Estimated by a model fitted to DFT

Compound & Method & Remark & Work of separation [J/m²] \\
\hline
Ni$_3$Ge(100) (Pm-3m)/SiO$_2$(001) (P4$_1$2$_1$2) interface & surrogate r2SCAN+rVV10 & this method failed a lab check: work of separation & 2.5 \\
Rh(111) (Fm-3m)/BaTiO$_3$(210) (P4mm) interface & surrogate r2SCAN+rVV10 & this method failed a lab check: work of separation & 1.6 \\
Fm-3m Yb(111) on C2/m Sc2Si2O7(110) & surrogate r2SCAN+rVV10 & this method failed a lab check: work of separation & 1.1 \\
Pm-3m FeNi3(111) on F-43m BN(100) & surrogate r2SCAN+rVV10 & this method failed a lab check: work of separation & 2.8 \\
Cr(110) coating on V-terminated V$_3$Si(001) & surrogate r2SCAN+rVV10 & this method has passed no lab check, and failed one on pairs that react & 4.1 \\
Bi$_2$Sn$_2$O$_7$(110) (Fd-3m)/Ca$_2$Nb$_2$O$_7$(110) (Fd-3m) interface & surrogate r2SCAN+rVV10 & - & 2.5 \\
P63/mmc Co(10-10) on C2/m MgV2O6(001) & surrogate r2SCAN+rVV10 & this method failed a lab check: work of separation & 1.4 \\
Si$_3$Ge(112) (P-4m2) [diamond structure (110)]/SiGe(110) (F-43m) interface & surrogate r2SCAN+rVV10 & - & 3.3 \\
La(0001) (P6$_3$/mmc)/SrWO$_4$(001) (I4$_1$/a) interface & surrogate r2SCAN+rVV10 & this method failed a lab check: work of separation & 1.2 \\
Fd-3m LaRh2(111) on Fm-3m ScB12(111) & surrogate r2SCAN+rVV10 & - & 4.6 \\
P4/mmm Ba2Nb5O9(001) on Pm-3n W(110) & surrogate r2SCAN+rVV10 & - & 2.3 \\
Co(0001) on Si-ended V3Si(111) (A15 structure) & surrogate r2SCAN+rVV10 & this method has passed no lab check, and failed one on pairs that react & 4.3 \\
Ba$_2$PCl(0001) (R-3m)/NaHoS$_2$(0001) (R-3m) interface & surrogate r2SCAN+rVV10 & - & 0.1 \\
Ru$_4$Si$_3$(001) (Pnma)/YZn(100) (Pm-3m) interface & surrogate r2SCAN+rVV10 & - & 3.4 \\
B$_6$O(0001) (R-3m)/Cu$_2$O(111) (Pn-3m) interface & surrogate r2SCAN+rVV10 & - & 2.9 \\
ZrB$_2$(11-20) (P6/mmm)/TiAlN$_2$(001) (P4/mmm) [rock salt (100)] interface & surrogate r2SCAN+rVV10 & - & 3.2 \\
Nb$_3$Si$_2$(100) (P4/mbm)/Mo(110) (Im-3m) interface & surrogate r2SCAN+rVV10 & - & 4.3 \\
Ni(111) on YTaO4(010) (M′-fergusonite structure) & surrogate r2SCAN+rVV10 & this method failed a lab check: a work of adhesion's change between two substrates & 1 \\
I4/mcm Hf2Si(101) on Im-3m Ta(100) & surrogate r2SCAN+rVV10 & - & 4.2 \\
Ir(100) (Fm-3m)/Sb$_2$S$_3$(101) (Pnma) interface & surrogate r2SCAN+rVV10 & this method failed a lab check: work of separation & 3.1 \\
WSi$_2$(101) (I4/mmm)/ThRh$_3$(100) (Pm-3m) interface & surrogate r2SCAN+rVV10 & - & 5.1 \\
Ni$_2$Si(001) (Pnma)/Pt$_2$Ge(10-10) (P-62m) interface & surrogate r2SCAN+rVV10 & - & 3.5 \\
WSe$_2$(0001) (P6$_3$/mmc)/MgBe$_2$N$_2$(10-11) (P-3m1) interface & surrogate r2SCAN+rVV10 & - & 0.4 \\
Ir(100) (Fm-3m)/BaCu$_2$O$_2$(001) (I4$_1$/amd) interface & surrogate r2SCAN+rVV10 & this method failed a lab check: work of separation & 1.8 \\